Calculated results with some random noise added

wurtzite GaN, substitutional Cd impurity at the Ga site complexed with a substitutional Sc impurity at the Ga site / approximate hybrid DFT (HSE06) / binding energy (positive if they attract) (Cd_Ga(0) + Sc_Ga(0) → Cd_Ga–Sc_Ga(0)): 0.43 eV
ordered Hf0.5Zr0.5O2 [Pc], substitutional W impurity at the Hf site complexed with a Zr vacancy defect, alloy with ordered site occupancy / approximate hybrid DFT (HSE06) (remark: a level of W_Hf–v_Zr may be missing) / transition level above valence band (0/-2): 1.26 eV
monoclinic HfO2, substitutional Sr impurity at the Hf site complexed with a substitutional Ta impurity at the Hf site / approximate hybrid DFT (HSE06) (remark: the host may rearrange around Sr_Hf–Ta_Hf(+1)) / transition level above valence band (+1/0): 0.78 eV
hexagonal La2O3, Ar_i migration, neutral charge state / approximate DFT (r2SCAN) / migration barrier (within the (0 0 1) plane): 0.48 eV
ZnGaInO4 [P2/m], substitutional W impurity at the In site complexed with a Ga vacancy defect, alloy with ordered site occupancy / approximate hybrid DFT (HSE06) (remark: W_In–v_Ga can rearrange into a lower defect) / transition level above valence band (+2/+1): 1.56 eV
α-quartz SiO2 [P3_221], substitutional Mg impurity at the Si site complexed with a substitutional Sn impurity at the Si site / approximate hybrid DFT (HSE06) (remark: the host may rearrange around Mg_Si–Sn_Si(0)) / transition level above valence band (0/-1): 3.37 eV
beta-Ga2O3 [C2/m], Fe on Ga's site next to Zn on Ga's site / approximate hybrid DFT (HSE06) / transition level above valence band (+1/0): 0.62 eV
cubic Y2O3 [Ia-3], substitutional Zr impurity at the Y site complexed with an O vacancy defect / approximate hybrid DFT (HSE06) / transition level above valence band (+1/0): 5.29 eV
alpha-Al2O3 [R-3c], N on O's site next to N on O's site / approximate hybrid DFT (HSE06) / transition level above valence band (+2/+1): 1.9 eV
zinc-blende InP, substitutional C impurity at the P site complexed with an In vacancy defect / approximate hybrid DFT (HSE06) (remark: C_P–v_In(+1) can rearrange into a lower defect; C_P–v_In can rearrange into a lower defect; v_In(0) can rearrange into a lower defect; the host may rearrange around v_In(0); v_In can rearrange into a lower defect) / binding energy (positive if they attract) (C_P(-1) + v_In(0) + 2 h⁺ → C_P–v_In(+1)): 2.55 eV
bixbyite In2O3 [Ia-3], Si on In's site next to Ti on In's site / approximate hybrid DFT (HSE06) / transition level below conduction band (+3/+2): 2.57 eV
beta-Si3N4, substitutional B impurity at the Si site complexed with a substitutional Mg impurity at the Si site / approximate hybrid DFT (HSE06) / transition level below conduction band (-2/-3): 3.36 eV
4H-SiC, O interstitial complexed with an O interstitial / approximate hybrid DFT (HSE06) (remark: O_i–O_i(+2) can rearrange into a lower defect) / transition level above valence band (+2/0): 0.67 eV
bcc Ta, vacancy-assisted diffusion of substitutional W on Ta sites / approximate DFT (r2SCAN) / migration barrier (in all three dimensions): 1.52 eV
cubic BAs [F-43m], As on B's site next to Si on B's site / approximate hybrid DFT (HSE06) / binding energy (positive if they attract) (As_B(0) + Si_B(+1) → As_B–Si_B(+1)): -0.19 eV
wurtzite AlN, N vacancy defect complexed with a H interstitial / approximate hybrid DFT (HSE06) / transition level above valence band (-1/-2): 5.43 eV
rutile SnO2, Pd_i migration, 2+ charge state / approximate DFT (r2SCAN) / migration barrier (along [0 0 1]): 0.87 eV
monoclinic ZrO2 [P21/c], Ge on Zr's site next to Ta on Zr's site / approximate hybrid DFT (HSE06) / transition level above valence band (+1/-1): 3.15 eV
c-BN, substitutional C impurity at the B site complexed with a N vacancy defect / approximate hybrid DFT (HSE06) (remark: C_B–v_N can rearrange into a lower defect; v_N can rearrange into a lower defect) / binding energy (positive if they attract) (Fermi level at mid-gap): 0.23 eV
ZrSiO4 [I41/amd], P on Si's site next to a vacancy of Si / approximate hybrid DFT (HSE06) (remark: P_Si–v_Si can rearrange into a lower defect; some electrons of P_Si(-3) may be the host's own; v_Si can rearrange into a lower defect) / binding energy (positive if they attract) (Fermi level at the host's own trapped electron's level): -0.96 eV
tungstenite (WS2) [P6_3/mmc], substitutional Cl impurity at the S site complexed with a substitutional Mo impurity at the W site / approximate hybrid DFT (HSE06) / transition level below conduction band (+1/0): 0.66 eV
diamond cubic Si [Fd-3m], Au on Si's site next to Sb on Si's site / approximate hybrid DFT (HSE06) (remark: at or just beyond a band edge in HSE06) / transition level above valence band (-1/-2): 0.99 eV
zinc-blende GaAs [F-43m], substitutional Be impurity at the Ga site complexed with a substitutional O impurity at the As site / approximate hybrid DFT (HSE06) / binding energy (positive if they attract) (between neutral defects): 1.87 eV
C [Fd-3m], Be migration by the interstitial mechanism, diamond-cubic, charge +2 / approximate DFT (r2SCAN) / migration barrier (in all three dimensions): 1.15 eV